Estimated by a model fitted to DFT

ML-estimated HSE06 hybrid DFT run on cubic gallium(III) phosphide, C incorporated on the P sublattice complexed with La incorporated on the Ga sublattice finished: pairing energy for Fermi level in the middle of the gap (> 0 is attractive) = 0.27 eV
ML-HSE06 hybrid DFT run on ZrSiO4 (zirconium orthosilicate) (I41/amd), Re incorporated on the Zr sublattice complexed with the N interstitial (remark: shallow levels aren't counted) finished: (3-/2-) defect level below the bottom of the conduction band = 0.2 eV
ML-estimated HSE06 hybrid DFT run on diamond-cubic germanium, Sn at a substitutional site complexed with the vanadium interstitial (remark: shallow levels aren't counted) finished: (0/+) defect level above the top of the valence band = 0.7 eV
ML-estimated HSE06 hybrid DFT run on ZB gallium(III) arsenide, Re incorporated on the Ga sublattice complexed with Te incorporated on the As sublattice (remark: shallow levels aren't counted) finished: (0/+) defect level above the top of the valence band = 0.92 eV
ML-predicted HSE06 hybrid DFT run on bixbyite indium sesquioxide (Ia-3), C incorporated on the O sublattice complexed with an O interstitial finished: pairing energy for Fermi level at the conduction band minimum (> 0 is attractive) = 3.56 eV
ML-predicted HSE06 hybrid DFT run on alpha-Al2O3 (R-3c), Hf on Al's site next to interstitial Fe finished: pairing energy for Fermi level at the conduction band minimum (> 0 is attractive) = 1.35 eV
ML-estimated HSE06 hybrid DFT run on wurtzite zinc(II) oxide (P63mc), Ba incorporated on the Zn sublattice complexed with N incorporated on the O sublattice (remark: shallow levels aren't counted) finished: (-/0) defect level above the top of the valence band = 1.84 eV
surrogate HSE06 hybrid DFT run on wurtzite gallium(III) nitride (P63mc), missing Ga atom complexed with the C interstitial (remark: shallow levels aren't counted) finished: (-/0) defect level above the top of the valence band = 1.81 eV
estimated HSE06 hybrid DFT run on zinc blende SiGe, Mg incorporated on the Si sublattice complexed with Se incorporated on the Ge sublattice, chemically ordered alloy finished: pairing energy for Fermi level in the middle of the gap (> 0 is attractive) = 2.16 eV
ML-HSE06 hybrid DFT run on wurtzite beryllia (P63mc), Hf incorporated on the Be sublattice complexed with Mg incorporated on the Be sublattice finished: pairing energy for (Hf_Be–Mg_Be)^{×} from Hf_Be^{×} + Mg_Be^{×} (> 0 is attractive) = 0.73 eV
ML-estimated HSE06 hybrid DFT run on CuAu-type InGaAs2, Cu incorporated on the Ga sublattice complexed with W incorporated on the Ga sublattice, chemically ordered alloy finished: pairing energy for (Cu_Ga–W_Ga)^{•} from Cu_Ga′ + W_Ga^{••} (> 0 is attractive) = 0.74 eV
ML-HSE06 hybrid DFT run on zinc blende aluminum arsenide (F-43m), Br incorporated on the As sublattice complexed with Nb incorporated on the Al sublattice (remark: shallow levels aren't counted) finished: (-/0) defect level above the top of the valence band = 2.02 eV
surrogate HSE06 hybrid DFT run on h-boron nitride (P63/mmc), Ge incorporated on the B sublattice complexed with the Cu interstitial (remark: shallow levels aren't counted) finished: (-/0) defect level above the top of the valence band = 5.2 eV
ML-HSE06 hybrid DFT run on HfSiO4 (I41/amd), Lu on Hf's site next to Zn on Si's site (remark: shallow levels aren't counted) finished: (-/0) defect level below the bottom of the conduction band = 6.39 eV
surrogate r2SCAN meta-GGA run on diamond-cubic carbon (Fd-3m), diffusion of interstitial Sb, q = +1 finished: migration barrier = 5.73 eV
surrogate HSE06 hybrid DFT run on alpha-quartz silicon dioxide (P3221), P incorporated on the O sublattice complexed with the Cr interstitial (remark: shallow levels aren't counted) finished: (0/+) defect level above the top of the valence band = 4.38 eV
surrogate HSE06 hybrid DFT run on m-zirconium oxide, Mg incorporated on the Zr sublattice complexed with the Mn interstitial (remark: shallow levels aren't counted) finished: (+/2+) defect level below the bottom of the conduction band = 3.38 eV
ML-predicted HSE06 hybrid DFT run on anatase titania, missing Ti atom complexed with the Ni interstitial (remark: shallow levels aren't counted) finished: (2-/2+) defect level below the bottom of the conduction band = 2.03 eV
estimated HSE06 hybrid DFT run on ferroelectric orthorhombic hafnium dioxide, Nb incorporated on the Hf sublattice complexed with Sc incorporated on the Hf sublattice (remark: shallow levels aren't counted) finished: (-/0) defect level above the top of the valence band = 4 eV
surrogate HSE06 hybrid DFT run on cuprite (dicopper oxide), Cr interstitial complexed with the H interstitial finished: pairing energy for neutral pair from neutral constituents (> 0 is attractive) = 1.17 eV
ML-predicted r2SCAN meta-GGA run on rhombohedral yttrium oxyfluoride (R-3m), vacancy-assisted diffusion of substitutional Zr on Y sites, q = -2 finished: migration barrier = 3.33 eV
ML-predicted HSE06 hybrid DFT run on diamond cubic silicon (Fd-3m), Nb at a substitutional site complexed with the H interstitial (remark: shallow levels aren't counted) finished: (0/2+) defect level above the top of the valence band = 0.06 eV
ML-HSE06 hybrid DFT run on w-aluminum nitride, Si incorporated on the Al sublattice complexed with W incorporated on the Al sublattice finished: pairing energy for (Si_Al–W_Al)^{•••} from Si_Al^{•} + W_Al^{••} (> 0 is attractive) = -0.98 eV
surrogate r2SCAN meta-GGA run on 4H-silicon carbide (P63mc), vacancy-assisted diffusion of substitutional Au on Si sites, q = +1 finished: migration barrier = 4.38 eV